Surrogate-model predictions

When Cmcm Y3Ge4(001) on Pm-3m Ti3InN(111) is calculated with ML-predicted r2SCAN+rVV10, the ideal work of separation (W_sep) is 2.49 J m⁻².
We ran ML-predicted r2SCAN+rVV10 on Pnma Ir2Si(010) on a Fm-3m NbN(100) substrate and found that its ideal work of separation (W_sep) is 3.11 J m⁻².
When P42/mnm FeF2(101) on a P212121 BeO2H2(011) substrate is calculated with ML-predicted r2SCAN+rVV10, the ideal work of separation (W_sep) is 0.92 J m⁻².
We ran ML-predicted r2SCAN+rVV10 on Cmcm Pd3S(001) on a Cmcm TiSi2(001) substrate and found that its ideal work of separation (W_sep) is 3.05 J m⁻².
When Fm-3m SrF2(111) on a F-43m BeSe(111)A substrate is calculated with ML-predicted r2SCAN+rVV10, the ideal work of separation (W_sep) is 0.86 J m⁻².
We ran ML-predicted r2SCAN+rVV10 on I4/mmm Ca4Bi2O(001) on a P42/mnm SnO2(110) substrate and found that its ideal work of separation (W_sep) is 1.25 J m⁻².
When R-3m RbLaO2(10-14) on Pnma YScO3(001) is calculated with ML-predicted r2SCAN+rVV10, the ideal work of separation (W_sep) is 0.98 J m⁻².
When I41/amd YSi2(001) on I-4 ZnIn2Se4(100) is calculated with ML-predicted r2SCAN+rVV10 (remark: this method failed a lab check: work of separation), the ideal work of separation (W_sep) is 0.71 J m⁻².
When Fm-3m Rh2P(110) on an I-4 ZnIn2Se4(001) substrate is calculated with ML-predicted r2SCAN+rVV10 (remark: this method failed a lab check: work of separation), the ideal work of separation (W_sep) is 1.5 J m⁻².
We ran ML-predicted r2SCAN+rVV10 on Pm-3m SrMg(110) on a P2/c Lu2WO6(001) substrate (remark: this method failed a lab check: work of separation) and found that its ideal work of separation (W_sep) is 1.67 J m⁻².
When Cmcm YGe3(010) on P-3m1 BaMg2Sb2(0001) is calculated with ML-predicted r2SCAN+rVV10 (remark: this method failed a lab check: work of separation), the ideal work of separation (W_sep) is 1.33 J m⁻².
We ran ML-predicted r2SCAN+rVV10 on Fd-3m LiGa(110) on an I4/mmm ZrAl3(101) substrate and found that its ideal work of separation (W_sep) is 1.93 J m⁻².
We ran ML-predicted r2SCAN+rVV10 on P6/mmm NbAu2(11-20) on a P-4m2 Si3Ge(110) [diamond structure (100)] substrate (remark: this method failed a lab check: work of separation) and found that its ideal work of separation (W_sep) is 2.89 J m⁻².
When Al(001) on NiSi(210) (MnP structure) is calculated with ML-predicted r2SCAN+rVV10 (remark: this method has passed no lab check, and failed one on pairs that react), the separation work is 2.63 J m⁻².
When Fd-3m ZrW2(110) on a C2/c Ta2O5(100) substrate is calculated with ML-predicted r2SCAN+rVV10 (remark: this method failed a lab check: work of separation), the ideal work of separation (W_sep) is 2.65 J m⁻².
We ran ML-predicted r2SCAN+rVV10 on the Ti(0001)–antifluorite-structured Na2O(111) interface (remark: this method failed a lab check: a work of adhesion's change between two substrates) and found that its separation work is 1 J m⁻².